Estimates, from a fitted model

# ML-estimated band gap E_g [eV]
Ag<sub>0.87</sub>Ba<sub>6</sub>Sn<sub>6.13</sub>S<sub>16</sub>: 1.73
K<sub>0.4</sub>I<sub>0.6</sub>B<sub>3</sub>H<sub>8</sub>: 5.92
RbYSiS<sub>4</sub>: 3.65
La3WO6Br3: 3.58
Si<sub>0.08</sub>GeC<sub>0.92</sub>: 2.39
Ba<sub>0.08</sub>Cu<sub>0.92</sub>BiO<sub>3</sub>: 0.92
K<sub>2</sub>As<sub>2</sub>Se<sub>7</sub>: 1.80
EuHgGeS<sub>4</sub>: 2.35